These calculated values have been blurred a little, so none is exact

approximate r2SCAN run on GeO2, interstitial S atom [+2], rutile finished: energy barrier for diffusion (excluding formation) (along [1 1 0]) = 2.03 eV
approximate HSE06 run on zircon, ZrSiO4, first-neighbour pair formed by Al occupying one Si site and the Al_Si substitutional defect (remark: the host may rearrange around Al_Si–Al_Si(+1)) finished: (+1/0) level measured from the valence band maximum = 0.23 eV
approximate HSE06 run on HfZrO4 in Pc, complex of N at a site normally held by O and the C_O substitutional defect at nearest-neighbour separation, an ordered alloy (remark: the host may rearrange around C_O–N_O(+7); C_O–N_O(+7) may not be converged; the host may rearrange around C_O(+6); C_O(+6) may not be converged; the host may rearrange around N_O(+7); N_O(+7) may not be converged; a level of C_O–N_O may be missing) finished: Fermi-level-dependent binding energy at the host's own trapped hole's level = -4.15 eV
approximate HSE06 run on β-Ga2O3, Mg on Ga's site next to interstitial Ga finished: binding energy (positive if they attract) (Mg_Ga(-1) + Ga_i(+3) → Mg_Ga–Ga_i(+2)) = 1.75 eV
approximate HSE06 run on monoclinic HfO2, complex of a S atom occupying an O site and Sn at a Hf site (remark: a level of S_O–Sn_Hf may be missing) finished: binding energy (positive if they attract) (S_O(+4) + Sn_Hf(0) → S_O–Sn_Hf(+4)) = 0.31 eV
approximate HSE06 run on w-AlN, complex of beryllium at an aluminum site and a Sc_Al substitution finished: pair binding energy at total charge +1 = 0.44 eV
approximate HSE06 run on InGaZnO4 in P2/m, nearest-neighbor pair of Sn replacing a Ga atom and F on the O site, an ordered alloy finished: reaction energy gain for F_O(+1) + Sn_Ga(+1) → F_O–Sn_Ga(+2) = -0.83 eV
approximate HSE06 run on alpha-Al2O3, C substituting for O as a nearest neighbour of the Zr-on-Al substitution finished: binding energy for all-neutral constituents = 4.05 eV
approximate HSE06 run on alpha-GaN, C_Ga-Cd_Ga pair finished: binding energy with pair and constituents neutral = 4.03 eV
approximate HSE06 run on BeO, Ti interstitial in charge state +2, wurtzite, unpaired electrons: 2 finished: migration enthalpy (within the (0 0 1) plane) = 1.37 eV
approximate HSE06 run on cubic Y2O3, nearest-neighbour configuration of F occupying one O site and Al occupying one Y site finished: pair binding energy (Al_Y(0) + F_O(0) → Al_Y–F_O(0)) = 0.57 eV
approximate HSE06 run on anatase TiO2 in I41/amd, Al on Ti's site next to Mg on Ti's site finished: binding energy evaluated at the conduction band's bottom = -0.24 eV
approximate HSE06 run on zinc-blende GaAs in F-43m, As on Ga's site next to Cu on Ga's site finished: neutral binding energy = 1.6 eV
approximate HSE06 run on alpha-quartz SiO2 in P3221, As atom occupying a Si site finished: ε(+1/-1) − E_V = 4.74 eV
approximate HSE06 run on zinc-blende InP, Se on P's site next to a vacancy of P (remark: the host may rearrange around Se_P–v_P(0)) finished: position of the +2/0 level above the VBM = 0.66 eV
approximate r2SCAN run on ZnTe in F-43m, As in interstitial configuration in the -1 charge state, zinc-blende finished: energy barrier for diffusion (excluding formation) (in all three dimensions) = 0.23 eV